Estimates for ideal, clean interfaces

When Mg(0001) in contact with AlN(11−20) (wurtzite structure) is calculated with estimated r²SCAN+rVV10 (remark: this method failed its lab check), the work of separation is 1.57 J/m2. We ran estimated r²SCAN+rVV10 on ZrB₂(10-11) on top of Re(10-10) and found that its work of separation is 5.21 J/m2.